These calculated values have been blurred a little, so none is exact.

In approximate r2SCAN meta-GGA, the energy relative to the main interface site (in place of In, in the interior of In0.5Ga0.5P) associated with substitutional Cd on the Al, Ga or In site at the In0.5Al0.5P/In0.5Ga0.5P(001) heterointerface (1.55×10¹⁴/cm²) is about 0.14 eV.
For the BaTiO3/Ca0.5Sr0.5ZrO3 interface, pseudomorphic on Sr0.5Pb0.5Sn0.25Ti0.75O3(001), the hole barrier from the first layer into the second expected from approximate dielectric-dependent hybrid with spin–orbit coupling is 0.87 eV.
Estimated activation energy of diffusion for migration of the Ta_{Au}–V_{Au} pair in gold (approximate r2SCAN meta-GGA): 2.11 eV.
The approximate HSE06 hybrid DFT prediction for the migration barrier (along [0 0 1]) of diffusion of interstitial Zn in germanium oxide (P3121, α-quartz, +2 charge state) is 0.06 eV.
In the case of the β-Ga1.75Al0.25O3/β-Al0.25In0.25Ga1.5O3 interface, pseudomorphic on β-Al0.25Ga1.75O3(−201), the electron barrier from the first layer into the second from approximate dielectric-dependent hybrid with spin–orbit coupling is about -0.09 eV.
Question: For diffusion of interstitial W in lanthanum aluminum oxide (R-3c, rhombohedral, +2 charge state, unpaired electrons: 2) (remark: If the spin changes on the way, to 0 unpaired electrons, the barrier in r2SCAN could be as low as 1.05 eV, or lower if opposite spins part; If the spin changes on the way, to 0 unpaired electrons, the barrier in HSE06 could be as low as 1.02 eV, or lower if opposite spins part), what is the upper bound on the migration barrier (in all three dimensions) in approximate r2SCAN meta-GGA? Answer: about 1.4 eV.
Note that the approximate r2SCAN+rVV10 with HSE06 band edges electron barrier from the lower sheet into the upper for a bilayer with MoSTe on top of InSe is 0.45 eV.
For ScCu2Ga on α-Ga2O3(0001) (remark: this method failed its lab check), we find the approximate r2SCAN with HSE06 band edges hole barrier to be about 4.86 eV.
With approximate HSE06 hybrid DFT, the metastable transition level above valence band (0/-1) for the point defect O_{N} in disilicon dinitride oxide (Cmc21) is about 4.37 eV.
For reference, the approximate HSE06 hybrid DFT binding energy (positive if they attract) (Fermi level at the valence band's top) for Al_{B}–Mg_{B} in hexagonal boron nitride (remark: Al_B–Mg_B(+1) has rearranged away from the named sites) is about 0.71 eV.
We report the approximate HSE06 hybrid DFT binding energy (positive if they attract) (between neutral defects) for S on Si's site next to interstitial Si in diamond cubic Si (Fd-3m) (remark: S_Si–Si_i(0) has rearranged away from the named sites) as about 4.58 eV.
Question: For H as an interstitial at the interface of InAs on GaSb(001) (1.33×10¹⁴ per cm²), what is the segregation energy (from the interior of InAs) in approximate HSE06 hybrid DFT? Answer: about -0.09 eV.
For the segregation energy (from the interior of Si0.75Ge0.25) of Al in place of Ge or Si at the interface of Si0.75Ge0.25 on Si(110) (1.19×10¹⁴ per cm²) (remark: the alloy is an ordered stand-in), approximate r2SCAN meta-GGA yields 0.03 eV.
For reference, the approximate r2SCAN+rVV10 with HSE06 band edges valence offset (film less substrate) for the rhombohedral KYS2 (0001)/InSe (0001) (P-6m2) interface is 1.31 eV.
The metastable transition level below conduction band (-2/-3) obtained with approximate HSE06 hybrid DFT for Ga on Al's site next to Si on Al's site in alpha-Al2O3 (R-3c) (remark: some electrons of Ga_Al–Si_Al(-3) may be the host's own) is about 1.65 eV.
When diffusion of interstitial Ga in aluminium oxide (R-3c, corundum, +1 charge state) is treated with approximate HSE06 hybrid DFT, the migration barrier (in all three dimensions) is 1.18 eV.
